Estimated by a model fitted to DFT

[ML-estimated HSE06] α-Al2O3 [R-3c], Ca substituting for Al next to Na at an Al site (remark: shallow levels aren't counted): thermodynamic charge transition level (+1/0) from the valence band = 0.65 eV
[ML-predicted HSE06] β-Ga2O3 [C2/m], yttrium in place of one gallium atom beside magnesium substituting for gallium (remark: shallow levels aren't counted): transition level for +1/0 relative to the VBM = 0.53 eV
[surrogate HSE06] bulk 2H-MoS2, interstitial Na atom and Ag at a site normally held by Mo side by side (remark: shallow levels aren't counted): (-1/-2) level measured from the valence band maximum = 0.93 eV
[ML-estimated HSE06] hafnon, HfSiO4, nearest-neighbour pair of the Si monovacancy and one In atom in place of a host Si atom (remark: shallow levels aren't counted): transition level above valence band (-1/-2) = 2.69 eV
[ML-estimated HSE06] rock-salt MgO, Br at an O site paired with Sc replacing a Mg atom (remark: shallow levels aren't counted): thermodynamic +2/+1 level above the valence band = 5.5 eV
[ML-estimated HSE06] zinc-blende GaAs, F_As substitution beside Cu in place of one Ga atom (remark: shallow levels aren't counted): ε(0/-2) above the valence band maximum = 1.32 eV
[ML-predicted HSE06] monoclinic HfO2, N at an interstitial site next to one F atom in an interstitial position (remark: shallow levels aren't counted): transition level above valence band (0/-2) = 2.96 eV
[estimated HSE06] monoclinic ZrO2 [P21/c], F on O's site next to In on Zr's site (remark: shallow levels aren't counted): position of the +1/0 level above the VBM = 0.34 eV
[ML-estimated HSE06] rutile TiO2, Hf occupying one Ti site as a nearest neighbour of the Mg_Ti substitutional defect (remark: shallow levels aren't counted): 0/-2 thermodynamic level (from VBM) = 0.45 eV
[estimated HSE06] zinc-blende GaSb, S substituting for Sb paired with Sc substituting for Ga (remark: shallow levels aren't counted): transition level above valence band (+1/-1) = 0.68 eV
[ML-estimated HSE06] diamond cubic Si, nearest-neighbor pair of a Mn_i interstitial and an extra, interstitial Cu atom (remark: shallow levels aren't counted): transition level for +1/0 relative to the VBM = 0.7 eV
[ML-predicted HSE06] wurtzite ZnO [P63mc], Ca at a site normally held by Zn and Se occupying one O site on neighbouring sites (remark: shallow levels aren't counted): E(+2/+1) − E_VBM = 0.32 eV
[ML-estimated HSE06] 4H-SiC, extra Cr atom between lattice sites and B occupying one Si site on neighbouring sites (remark: shallow levels aren't counted): 0/-1 ionization level above the VBM = 3.06 eV
[ML-HSE06] zircon, ZrSiO4, I_O-Zn_Si complex (remark: shallow levels aren't counted): transition level above valence band (0/-1) = 1.85 eV
[estimated HSE06] litharge-type SnO, P substituting for O directly beside a single Cd atom replacing Sn (remark: shallow levels aren't counted): +1/0 level, VBM-referenced = 0.17 eV
[ML-predicted HSE06] cubic Y2O3, In_Y-V_O pair (remark: shallow levels aren't counted): -2/-3 ionization level above the VBM = 5.64 eV
[ML-HSE06] wurtzite GaN [P63mc], nearest-neighbor pair of interstitial carbon and substitutional lithium on the gallium sublattice (remark: shallow levels aren't counted): transition level above valence band (+2/+1) = 0.42 eV
[surrogate HSE06] SiGe, ordered as zinc blende (the real alloy is random), substitutional Bi on the Ge site and the Ge monovacancy side by side (remark: shallow levels aren't counted): ε(+1/0) − E_V = 0.21 eV
[estimated HSE06] Hf0.5Zr0.5O2 in hafnia's polar orthorhombic form, with Hf and Zr in alternate (001) planes, P on O's site next to W on Hf's site (remark: shallow levels aren't counted): -3/-4 ionization level above the VBM = 5.23 eV
[surrogate HSE06] α-quartz SiO2, one Cu atom in an interstitial position adjacent to Be substituting for Si (remark: shallow levels aren't counted): ε(+1/0) referenced to the valence band edge = 2.24 eV
[estimated HSE06] Ge-I, complex of Pt on the Ge sublattice and Ni substituting for Ge at nearest-neighbour separation (remark: shallow levels aren't counted): -1/-2 thermodynamic level (from VBM) = 0.54 eV
[ML-HSE06] zinc-blende AlAs, complex of a chlorine atom occupying an arsenic site and a tin atom occupying an aluminum site (remark: shallow levels aren't counted): E(+3/+2) − E_VBM = 0.55 eV
[estimated HSE06] InGaZnO4 [P2/m], N at a site normally held by O with Nb occupying one In site as its nearest neighbour, an ordered alloy (remark: shallow levels aren't counted): ε(+2/+1) − E_V = 0.81 eV
[estimated HSE06] zinc-blende GaP [F-43m], nearest-neighbour pair of Ba on the Ga sublattice and Zn occupying one Ga site (remark: shallow levels aren't counted): location of ε(0/-1) above the valence band edge = 0.57 eV